A fitted model's guesses for materials that may not exist.

ML-r²SCAN run on K₂CoGeS₄ (space group I-4) finished: electron effective mass along the c axis = 5.5 m_e
ML-r²SCAN run on Cs₄Nb₃Pd₂F₂₃ (space group C2/m) finished: electron effective mass along the c axis = 26.0 m_e
ML-r²SCAN run on Ta₂Co₂GaBi (space group I-42d) finished: electron effective mass along the c axis = 1.43 m_e
ML-r2SCAN+U run on CeMn5SnTe6O22 (space group Pnma) finished: electron effective mass along the c axis = 3.3 m_e
ML-r2SCAN+rVV10 run on Li₈Zn₃CdTe₂Se₆ (space group C222₁) finished: electron effective mass along the c axis = 0.261 m_e
ML-r2SCAN+rVV10 run on Rb₂PbCl₄ (space group I4/mmm) finished: electron effective mass along the c axis = 5.9 m_e
ML-r2SCAN+U run on TlNi2O4 (space group I41/a) finished: electron effective mass along the c axis = 0.97 m_e
ML-r2SCAN+rVV10 run on Ba₂SeF₂ (space group Fddd) finished: electron effective mass along the c axis = 0.65 m_e
ML-r2SCAN+rVV10 run on FeO₂(IO₃) (space group Cc) finished: electron effective mass along the c axis = 2.22 m_e
ML-r²SCAN run on Mg₂PaVO₆ (space group Cm) finished: electron effective mass along the c axis = 9.7 m_e
ML-r²SCAN run on Ba₃Ra₉Al₈N₁₆ (space group C2/c) finished: electron effective mass along the c axis = 0.47 m_e
ML-r²SCAN run on Hg2ZnF8 (space group P-1) finished: electron effective mass along the c axis = 2.76 m_e
ML-r²SCAN run on Ba₈GeIr₄PdO₂₀ (space group P1) finished: electron effective mass along the c axis = 9.3 m_e
ML-r2SCAN+rVV10 run on BaScAg2TeBr5 (space group C2/c) finished: electron effective mass along the c axis = 1.44 m_e
ML-r²SCAN run on Cs₂BaF₄ (space group I4/mmm) finished: electron effective mass along the c axis = 0.57 m_e
ML-r²SCAN run on Ra₃ZrTi₂O₉ (space group P-3m1) finished: electron effective mass along the c axis = 0.93 m_e
ML-r2SCAN+rVV10 run on Rb4PbBr6 (space group R-3c) finished: electron effective mass along the c axis = 1.46 m_e
ML-r2SCAN+rVV10 run on Na2GaAgTe4 (space group I-4) finished: electron effective mass along the c axis = 0.82 m_e
ML-r2SCAN+U run on Mn₃PaO₆ (space group P1) finished: electron effective mass along the c axis = 4.6 m_e
ML-r²SCAN run on SrNa₂ZrF₈ (space group Pmmm) finished: electron effective mass along the c axis = 9.2 m_e
ML-r2SCAN+rVV10 run on RbNaRh₂Br₈ (space group P-3) finished: electron effective mass along the c axis = 6.2 m_e
ML-r²SCAN run on Ho₁₂MoWO₂₄ (space group R-3) finished: electron effective mass along the c axis = 13.7 m_e
ML-r2SCAN+rVV10 run on Na₂AgSbSe₄ (space group I-4) finished: electron effective mass along the c axis = 0.45 m_e
ML-r²SCAN run on AlSnAsO₆ (space group P-31c) finished: electron effective mass along the c axis = 0.31 m_e
ML-r²SCAN run on CsInCr₂O₈ (space group P-3m1) finished: electron effective mass along the c axis = 13.7 m_e
ML-r²SCAN run on Li₂CaUTe₄ (space group P2/m) finished: electron effective mass along the c axis = 3.9 m_e
ML-r²SCAN run on CaHgCl₄ (space group I4₁/amd) finished: electron effective mass along the c axis = 0.51 m_e
ML-r²SCAN run on TiSn₃O₈ (space group Immm) finished: electron effective mass along the c axis = 1.40 m_e
ML-r2SCAN+U run on AgNiBr₃ (space group P6₃mc) finished: electron effective mass along the c axis = 15.2 m_e
ML-r²SCAN run on Rb₂S₂O₃·H₂O (space group C2/m) finished: electron effective mass along the c axis = 2.10 m_e
ML-r2SCAN+rVV10 run on Ba₂TeS (space group P3m1) finished: electron effective mass along the c axis = 0.55 m_e
ML-r²SCAN run on Pd₂OCl₂ (space group I4₁/amd) finished: electron effective mass along the c axis = 1.46 m_e